non-crystalline B-doped SiO₂ (7 cation % B) / ML-r²SCAN+rVV10 (remark: a learned potential made the glass) / energy of formation -2.94 eV atom⁻¹
amorphous Ti43Ta36Nb12Zr9 oxide / ML-r²SCAN+rVV10 (remark: a learned potential made the glass) / energy of formation -3.16 eV atom⁻¹
non-crystalline Si-P-Y-O (cation ratio Si:P:Y = 52:34:14) / ML-r²SCAN+rVV10 (remark: a learned potential made the glass) / energy of formation -2.87 eV atom⁻¹
non-crystalline La-Si-P-Al-O (cation ratio La:Si:P:Al = 49:26:16:9) / ML-r²SCAN+rVV10 (remark: a learned potential made the glass) / energy of formation -3.37 eV atom⁻¹
non-crystalline Ga-Sn-Mg-Zn-O (cation ratio Ga:Sn:Mg:Zn = 41:39:11:9) / ML-r²SCAN+rVV10 (remark: a learned potential made the glass) / energy of formation -1.94 eV atom⁻¹
amorphous iron-zirconium-cobalt-aluminum (38 at.% Fe, 27 at.% Zr, 23 at.% Co and 12 at.% Al) / ML-DFT-r2SCAN (remark: a learned potential made the glass) / energy of formation -0.07 eV atom⁻¹
non-crystalline Si₃₁.₈Ca₇.₅O₄₀.₁N₂₀.₇ / ML-r²SCAN+rVV10 (remark: a learned potential made the glass) / energy of formation -2.35 eV atom⁻¹
non-crystalline strontium-phosphorus-tellurium (4 at.% Sr, 11 at.% P and 85 at.% Te) / ML-DFT-r2SCAN (remark: a learned potential made the glass) / energy of formation 0.07 eV atom⁻¹